At the ML-r²SCAN with HSE06 band edges level, a Sm/GaP(001) Schottky junction (remark: this method failed a lab check; 4f levels left out) shows an electron barrier of 0.83 eV. At the ML-r²SCAN with HSE06 band edges level, a NbCr$_2$/AlN(000$\bar{1}$) Schottky junction (remark: this method failed a lab check) shows an electron barrier of 1.94 eV. At the ML-r²SCAN with HSE06 band edges level, TaNi3 on N-terminated diamond(110) (remark: this method failed a lab check) shows an electron barrier of 2.57 eV. According to ML-r²SCAN with HSE06 band edges, a Hf$_3$Rh$_5$/AlP(001) Schottky junction (remark: this method failed a lab check) has an electron barrier of 0.67 eV. At the ML-r²SCAN with HSE06 band edges level, a MgGa$_2$/Cd$_2$SeTe(001) Schottky junction (remark: this method failed a lab check) shows an electron barrier of -0.24 eV. At the ML-r²SCAN with HSE06 band edges level, a ZrB$_{12}$/ZnO(000$\bar{1}$) Schottky junction (remark: this method failed a lab check) shows an electron barrier of -0.24 eV. At the ML-r²SCAN with HSE06 band edges level, an ErPt$_3$/Cd$_2$SeTe(001) Schottky junction (remark: this method failed a lab check; 4f levels left out) shows an electron barrier of -0.02 eV. According to ML-r²SCAN with HSE06 band edges, a Ti$_2$Ga/Si(110) Schottky junction (remark: this method failed a lab check) has an electron barrier of 0.31 eV. According to ML-r²SCAN with HSE06 band edges, YSn3 on CdS(000-1) (remark: this method failed a lab check) has an electron barrier of 0.05 eV. At the ML-r²SCAN with HSE06 band edges level, a W/GaN(0001) Schottky junction (remark: this method failed a lab check) shows an electron barrier of 0.72 eV. At the ML-r²SCAN with HSE06 band edges level, a Zn/H-terminated diamond(111) Schottky junction (remark: this method failed a lab check) shows an electron barrier of 4.85 eV. According to ML-r²SCAN with HSE06 band edges, a NbIr$_3$/AlGaSb$_2$(001) Schottky junction (remark: this method failed a lab check) has an electron barrier of 0.58 eV.